Task: estimate the ML-r2SCAN result for orthorhombic FrBi<sub>2</sub>F<sub>7</sub> (Cmmm).
Answer: shear modulus of elasticity 20.2 GPa

Q: What does ML-r2SCAN give for monoclinic BiNbO<sub>4</sub> (bismuth niobate) (P2<sub>1</sub>)?
A: The shear modulus of elasticity is 45.0 GPa.

Task: estimate the ML-r2SCAN+rVV10 result for triclinic Cd<sub>8</sub>GaP<sub>15</sub> (P1).
Answer: shear modulus of elasticity 27.8 GPa

Q: What does ML-r2SCAN give for rhombohedral LiAlC (R-3m)?
A: The shear modulus of elasticity is 107 GPa.

Task: estimate the ML-r2SCAN result for tetragonal Sc<sub>3</sub>Nb<sub>2</sub>Sn<sub>2</sub>P (I4/m).
Answer: shear modulus of elasticity 50 GPa

Q: What does ML-r2SCAN give for tetragonal Hf<sub>2</sub>NbAg (P-42m)?
A: The shear modulus of elasticity is 42.3 GPa.

Task: estimate the ML-r2SCAN result for hexagonal InNi<sub>5</sub>Pd (P-6m2).
Answer: shear modulus of elasticity 63 GPa

Q: What does ML-r2SCAN give for tetragonal La<sub>2</sub>Gd<sub>2</sub>AuNO (I4/mmm)?
A: The shear modulus of elasticity is 46.1 GPa.